{"compound": "AgSbSe2", "space_group": "C2/c", "method": "ML-r²SCAN", "static εr": 26}
{"compound": "Sc6OsIn5", "space_group": "Immm", "method": "ML-r²SCAN", "resistivity ρ at 300 K [uOhm cm]": 47}
{"compound": "Dy2Ru2Be", "space_group": "Immm", "system": "(1 1 0) face", "method": "ML-r²SCAN", "electron work function [eV]": 3.4}
{"compound": "ZnAl10O16", "space_group": "R3m", "system": "Mg_{Al}", "method": "ML-r²SCAN with HSE06 band edges", "remark": "further charges may be stable", "acceptor level (0/-1) above Ev [eV]": 1.4}
{"compound": "KBaRhO3", "space_group": "C2/m", "method": "ML-r²SCAN", "average linear thermal expansion coefficient at 300 K [ppm/K]": 15}
{"compound": "Y2GeO5", "space_group": "Cmc21", "system": "(310) surface", "method": "ML-r²SCAN", "valence band maximum below the vacuum level [eV]": 6.2}
{"compound": "NaCl-type InTe", "system": "neutral V_{Te}, Te-rich", "method": "ML-r²SCAN+rVV10", "formation energy [eV]": 1.4}
{"compound": "Rb2CaP4O12", "space_group": "I-4", "system": "interchange of one Ca atom and one P atom, charge: 0", "method": "ML-r²SCAN", "E_f (close antisite pair) [eV]": 4.8}
{"compound": "Sr2GeO4", "space_group": "Pnma", "method": "ML-r²SCAN", "bulk modulus K [GPa]": 80}
{"compound": "Ca7SiCo2O12", "space_group": "C2", "system": "absolute temperature 300 K", "method": "ML-r²SCAN", "lattice contribution to thermal conductivity in the isotopically pure limit [W/(m·K)]": 2.4}
{"compound": "interface of β-Ga2O3 with β-Ga0.5Al1.5O3, pseudomorphic on β-Al1.25In0.25Ga0.5O3(001)", "method": "an ML model of a dielectric-dependent hybrid + SOC", "remark": "this method failed a lab check", "ΔEv (β-Ga2O3 relative to β-Al1.5Ga0.5O3) [eV]": 0.3}
{"compound": "MgTa5Co6", "space_group": "Immm", "method": "ML-r²SCAN", "estimated bandgap energy [eV]": 0.0}
{"compound": "I-42d CuAlS2(110) on F-43m InP(100), fit 2", "method": "ML-r²SCAN+rVV10 with HSE06 band edges", "ΔEv (CuAlS2 relative to InP) [eV]": -0.5}
{"compound": "Sc2GeTe4", "space_group": "R-3m", "system": "(0001) face", "method": "ML-r²SCAN+rVV10", "valence band maximum below the vacuum level [eV]": 5.6}
{"compound": "Fdd2 PtF4(100) on Pm-3m SrTiO3(100)", "method": "ML-r²SCAN+rVV10 with HSE06 band edges", "ΔEv (PtF4 relative to SrTiO3) [eV]": -0.7}
{"compound": "In8Sb3As2P3", "space_group": "P1", "method": "ML-r²SCAN+rVV10", "average linear thermal expansion coefficient at 300 K [ppm/K]": 5}
{"compound": "a-Si–Al–O–N (29.3 at.% Si, 7.3 at.% Al, 50.7 at.% O and 12.7 at.% N)", "method": "ML-r²SCAN with HSE06's shift", "remark": "a learned potential made the glass; this method failed a lab check", "estimated Tauc optical gap [eV]": 5.9}
{"compound": "AgHoO2", "space_group": "R-3m", "system": "neutral O vacancy, O-rich", "method": "ML-HSE", "formation energy [eV]": 4.6}
{"compound": "YNi2Ga5", "space_group": "Immm", "method": "ML-r²SCAN", "heat of formation [eV per atom]": -0.5}
{"compound": "KRbAu2Se2O2", "space_group": "P4/mbm", "method": "ML-r²SCAN+rVV10", "hole effective mass mp* [m_e]": 1.4}
{"compound": "Cr3VO6", "space_group": "R3", "system": "neutral Vac_{O}, O-rich", "method": "ML-r²SCAN", "formation energy [eV]": 5.6}
{"compound": "BaPrAlO4", "space_group": "P212121", "system": "neutral V_{O}, O-rich", "method": "ML-r²SCAN", "formation energy [eV]": 6.4}
{"compound": "RuV3", "space_group": "Pm-3m", "system": "(1 1 1) face", "method": "an ML model of the study of adsorption in HSE06 (starting from r²SCAN's structures)", "HSE06 adsorption energy of H [eV]": -1.1}
{"compound": "a-Ga–Ta–La–O (31.2 at.% Ga, 4.9 at.% Ta, 1.9 at.% La and 62 at.% O)", "method": "ML-r²SCAN", "remark": "a learned potential made the glass", "formation energy [eV per atom]": -2.4}
{"compound": "crystalline MoTiN2 on amorphous SiO2", "method": "ML-r²SCAN", "remark": "a learned potential made the glass; this method failed a lab check", "effective work function of the metal on the dielectric [eV]": 3.6}
{"compound": "CrP2O6", "space_group": "C2/c", "method": "ML-r²SCAN+U and HSE06", "static εr": 5.7}
{"compound": "interface of β-Al0.25In0.5Ga1.25O3 with β-Ga1.75Al0.25O3, pseudomorphic on β-Al0.25Ga1.75O3(010)", "method": "an ML model of a dielectric-dependent hybrid + SOC", "remark": "this method failed a lab check", "ΔEc (β-Al0.25Ga1.75O3 relative to β-Al0.25In0.5Ga1.25O3) [eV]": 0.6}
{"compound": "a-GeSbTeSe (atomic ratio Ge:Sb:Te:Se = 12:22:9:57)", "method": "ML-HSE", "remark": "a learned potential made the glass", "estimated band gap excluding tail states [eV]": 2.0}
{"compound": "CdMg2O3", "space_group": "P21", "method": "ML-B3LYP", "heat of formation [eV per atom]": -2.3}
{"compound": "La4MgGa6Zn6", "space_group": "Im-3m", "method": "ML-r²SCAN, quasi-harmonic to first order", "r²SCAN orientation-averaged coefficient of linear thermal expansion at 300 K [ppm/K]": 17}
{"compound": "In2AlSb3", "space_group": "I-4m2", "system": "interstitial antimony diffusion, path: the easiest", "method": "ML-HSE06 on a learned potential's paths", "migration energy barrier [eV]": 0.4}
{"compound": "a-NbSiTeS (atomic ratio Nb:Si:Te:S = 14:4:34:48)", "method": "ML-r²SCAN with HSE06's shift", "remark": "a learned potential made the glass; this method failed a lab check", "estimated Tauc optical gap [eV]": 0.9}